## Ca2SrSb2 (P21/c), (010) surface
ML-r²SCAN+rVV10 results
surface formation energy: 0.7 J m⁻²

## La<sub>4</sub>Sc<sub>2</sub>Tc<sub>2</sub>Sn<sub>2</sub>C<sub>5</sub>(0001) (R-3m)
ML-r²SCAN+rVV10 results
surface formation energy: 1.0 J m⁻²

## SrS<sub>2</sub>Cl<sub>6</sub>(-131) (P-1)
ML-r²SCAN+rVV10 results
surface formation energy: 0.2 J m⁻²

## DyGa<sub>4</sub>Al<sub>8</sub>(100) (I4/mmm)
ML-DFT (r2SCAN) results
surface formation energy: 0.8 J m⁻²

## PdTeO<sub>3</sub>(001) (C2/m)
ML-r²SCAN+rVV10 results
surface formation energy: 0.3 J m⁻²

## K3La3ZrS8 (R-3m), (11-23) surface
ML-DFT (r2SCAN) results
surface formation energy: 0.4 J m⁻²

## Sc<sub>6</sub>PdTe<sub>2</sub>(20-21) (P-62m)
ML-DFT (r2SCAN) results
surface formation energy: 1.0 J m⁻²

## BaCO<sub>3</sub>(100) (Pnma)
ML-DFT (r2SCAN) results
surface formation energy: 0.5 J m⁻²

## Ca2CdZn2Te5 (I-4m2), (101) surface
ML-r²SCAN+rVV10 results
surface formation energy: 0.4 J m⁻²

## LiAgRhGaSe<sub>4</sub>(100) (I-4)
ML-r²SCAN+rVV10 results
surface formation energy: 0.7 J m⁻²

## Rh<sub>2</sub>BeGe(211) (Fm-3m)
ML-r²SCAN+rVV10 results
surface formation energy: 2.1 J m⁻²

## Mn<sub>2</sub>CuSn<sub>2</sub>(010) (Amm2)
ML-r²SCAN+rVV10 results
surface formation energy: 1.2 J m⁻²

## CdGa2TiN4 (I-42m), (110) surface
ML-DFT (r2SCAN) results
surface formation energy: 1.8 J m⁻²

## ZrPt<sub>3</sub>(0001) (R-3m)
ML-r²SCAN+rVV10 results
surface formation energy: 2.1 J m⁻²

## K<sub>2</sub>InAsTe(001) (Ima2)
ML-r²SCAN+rVV10 results
surface formation energy: 0.3 J m⁻²

## FePt<sub>3</sub>(111) (Pm-3m)
ML-DFT (r2SCAN) results
surface formation energy: 1.8 J m⁻²

## Ba<sub>4</sub>P<sub>3</sub>(100) (Pbam)
ML-DFT (r2SCAN) results
surface formation energy: 0.5 J m⁻²

## SrPo (P63/mmc), (10-10) surface
ML-DFT (r2SCAN) results
surface formation energy: 0.4 J m⁻²

## CaMgPd2 (Fm-3m), (110) surface
ML-DFT (r2SCAN) results
surface formation energy: 0.8 J m⁻²

## Sc<sub>2</sub>Eu<sub>2</sub>O(110) (Fd-3m)
ML-r²SCAN+rVV10 results
surface formation energy: 0.9 J m⁻²

## Mg<sub>2</sub>Zn<sub>3</sub>Si(0001) (P6<sub>3</sub>/mmc)
ML-DFT (r2SCAN) results
surface formation energy: 0.8 J m⁻²

## Rb<sub>3</sub>PS<sub>4</sub>(111) (Pnma)
ML-DFT (r2SCAN) results
surface formation energy: 0.2 J m⁻²

## NdBiO<sub>3</sub>(10-10) (R3c)
ML-r²SCAN+rVV10 results
surface formation energy: 0.9 J m⁻²

## Hf<sub>2</sub>Ta<sub>4</sub>N<sub>3</sub>(100) (P4<sub>2</sub>/mnm)
ML-DFT (r2SCAN) results
surface formation energy: 2.5 J m⁻²

## SmMg2In (Fm-3m), (110) surface
ML-DFT (r2SCAN) results
surface formation energy: 0.9 J m⁻²

## ordered Al<sub>3</sub>Ge<sub>0.5</sub>Si<sub>0.5</sub>(001) (P4mm)
ML-DFT (r2SCAN) results
surface formation energy: 0.9 J m⁻²

## CeOsRuB<sub>6</sub>(112) (Imm2)
ML-DFT (r2SCAN) results
surface formation energy: 2.3 J m⁻²

## NaTaF6 (P42/mcm), (001) surface
ML-DFT (r2SCAN) results
surface formation energy: 0.2 J m⁻²

## Mg<sub>4</sub>Zn<sub>3</sub>(11-21) (P6/mmm)
ML-DFT (r2SCAN) results
surface formation energy: 0.8 J m⁻²

## AlB8 (P-1), (100) surface
ML-DFT (r2SCAN) results
surface formation energy: 2.0 J m⁻²

## Mg<sub>6</sub>NiPd<sub>5</sub>(021) (Cmmm)
ML-DFT (r2SCAN) results
surface formation energy: 1.4 J m⁻²